Estimates, from a fitted model

For each compound: ML-estimated coefficient of linear thermal expansion [10⁻⁶/K]; ML-estimated formation enthalpy [eV per atom]; ML-estimated characteristic Debye temperature [K]; ML-estimated temperature of fusion [K]; ML-estimated bulk modulus [GPa]
Al3.89C2.77N0.23: 7.9 -0.37 802 2121 174
TiInTe2: 19.4 -0.63 182 1162 35.6
DyNO4: 14.5 -1.79 370 1224 88
Gd2Mn2O7: 7.6 -2.88 526 2003 203